Estimated by a model fitted to DFT

Compound, Theory, Remark, Work of interfacial separation [J m-2]
film of α2-Ti₃Al (0001) on hexagonal Si₃N₄ (101̄0), ML-estimated r2SCAN+rVV10, this method failed a lab check: work of separation, 3.62